Estimates, from a fitted model

Columns: ML-estimated volume per atom [Å³/atom]; ML-estimated formation enthalpy [eV/atom]; ML-estimated Debye temperature [K]; ML-estimated thermal conductivity [W/(m K)]
Pt2CaSi2 is 17.10, -0.9, 247, 27.0
O29P6S3Te3Zn2 is 12.82, -1.9, 363, 1.78
CaNaGeHO4 is 12.54, -2.3, 420, 2.58
Rh2NiNd6O13 is 13.31, -2.9, 379, 1.57
VNO (P4/nmm) is 11.45, -1.5, 526, 10.2
Pd2AlMg3 (Fd-3m) is 17.26, -0.61, 342, 42.0
Hf4Pt0.75Pd0.25C5 is 12.18, -0.8, 458, 14.3
Ba3PI4Cl3 is 36.6, -1.9, 144, 0.458
Na2La2B2TeO10 is 12.80, -2.7, 424, 1.78
FeBaSbAs2O7 is 15.68, -1.8, 279, 1.55
ReO3Cl5 (P21) is 23.3, -0.75, 140, 1.44
CsH6C6ClNO4 is 12.44, -0.61, 236, 1.30
MgV6H16C6S6O6 is 12.18, -0.77, 337, 2.64
PdNaBP2O11 is 13.27, -1.8, 364, 3.06
Dy2SiO5 is 13.15, -3.7, 427, 3.28
PdTe2Br is 26.5, -0.35, 173, 3.13